Machine-learning estimates, not calculations

LaAlO3(01-12) (R-3c)/TiO2(112) (I41/amd) | estimated r²SCAN+rVV10 | W_sep 1.9 J m-2
Fm-3m LaTe(100) on Pnma HfSi(001) | estimated r²SCAN+rVV10 | W_sep 1.3 J m-2
KLaS2(10-14) (R-3m)/Ge(100) (Fd-3m) | estimated r²SCAN+rVV10 | W_sep 0.7 J m-2
Yb(111) (Fm-3m)/Sr2ZnN2(001) (I4/mmm) | estimated r²SCAN+rVV10 (remark: this method failed a lab check: work of separation) | W_sep 1 J m-2